A fitted model's guesses for real and hypothetical materials (not first-principles results):

Q: What does ML-r2SCAN give for ordered Hf0.875Zr0.125O2 (#2) (at 300 K)?
A: The κ_lat without phonon-isotope scattering is 9.7 W/m-K.

Q: What does ML-r2SCAN+rVV10 give for a LaOBr(001)/MgAu(110) junction, lattice match 2 (remark: this method failed a lab check)?
A: The ideal work of separation (W_sep) is 0.40 J/m².

Q: What does ML-r2SCAN give for Au5 Ga1 Sn1 (#160)?
A: The formation energy from the elements is -0.03 eV atom⁻¹.

Q: What does ML-r2SCAN give for ZrNi2Si2 on β-Ga2O3(100)?
A: The interfacial energy is -0.46 J/m².

Task: estimate the ML-HSE06+D3 result for a neutral vacant Se site (Va(Se)) in ordered Cs2Te0.25Se0.75 (#6) (Se-rich).
Answer: E_form 4.16 eV

Q: What does ML-r2SCAN give for a (01-1)-oriented surface of La8 Mo1 O24 Y7 (#2)?
A: The surface energy σ is 1.14 J/m².

Task: estimate the ML-r2SCAN with HSE06 band edges result for a Cu-on-Ba antisite defect (Cu(Ba)) in Ba1 Cu6 Ge2 S8 (#57) (in the growth that favours it most) (remark: further charges may be stable).
Answer: formation energy (EF = Eg/2) 0.86 eV

Q: What does ML-HSE06 + spin-orbit coupling give for Mg0.1875Cd0.0625Zn0.75O/GaN (substrate: Mg0.3125Zn0.6875O(10−10)) (remark: this method failed a lab check)?
A: The band offset VBM(Mg0.1875Cd0.0625Zn0.75O) − VBM(GaN) is -0.12 eV.